# Surrogate-model predictions for possibly hypothetical materials (not calculations)

When Ca4P2O(001) (I4/mmm) covered by NdHg(110) (Pm-3m) is calculated with ML-r2SCAN+rVV10 (remark: this method failed a lab check), the work of separation is 1.00 J/m².
When Y2Al4O9 (P-3c1) is calculated with ML-r²SCAN (remark: without LO-TO splitting), the highest zone-center phonon frequency is 787 cm⁻¹.
When the β-Ga2O3(-201)–molybdenum monoboride interface is calculated with ML-r2SCAN with HSE06 band edges (remark: this method failed a lab check), the electron barrier is 0.07 eV.
We ran ML-r2SCANh on a neutral O vacancy in BaSrAl4O8 (P21) (O-rich) and found that its formation energy is 6.43 eV.